Y₅GaTe₄ [C2/m, #12] by ML-r²SCAN+rVV10 => figure of merit ρλ along the optimal transport axis 23 ×10⁻¹⁶ Ω m²
CaRhPtAl₅ [Imm2, #44] by ML-r2SCAN => figure of merit ρλ along the optimal transport axis 11 ×10⁻¹⁶ Ω m²
Y₆NiGe₂ [Immm, #71] by ML-r2SCAN => figure of merit ρλ along the optimal transport axis 34 ×10⁻¹⁶ Ω m²
Ru4Pt5Al [P4/mmm] by ML-r2SCAN => figure of merit ρλ along the optimal transport axis 5.6 ×10⁻¹⁶ Ω m²